A fitted model's guesses for materials that may not exist (not simulated directly):

Calculations on Ag₅BiF₈ (I4̄) with ML-DFT-r2SCAN yield a summed IR intensity ΣI_IR of 3430 km/mol.

Calculations on BeVWO4 (C2/c) with ML-r²SCAN+U and HSE06 yield a summed IR intensity ΣI_IR of 5767 km/mol.

With ML-DFT-r2SCAN, we obtain for LaMgUNb2S4O4 (P4mm) a summed IR intensity ΣI_IR of 10942 km/mol.

Calculations on Sr6TiZn2SiO12 (P-1) with ML-DFT-r2SCAN yield a summed IR intensity ΣI_IR of 16904 km/mol.